Approximate values from a learned model for materials that may not exist

ML-r2SCAN with HSE06 band edges predicts that Re on Cd's site in HgCdO2 (R-3m) (remark: further charges may be stable) has an acceptor ionization energy (0/-1) of 2.2 eV.

ML-r2SCAN gives Ga$_{2}$CO (P$\bar{4}$m2, #115) a total (electronic + ionic) dielectric constant of 13.

ML-r2SCAN predicts that Zr$_{2}$MgBa$_{2}$ (Immm, #71) has a ħω_p of 2.4 eV.

ML-r2SCAN gives GaInY$_{6}$N$_{8}$ (P$\bar{4}$2m, #111) a modulus of rigidity (G) of 91 GPa.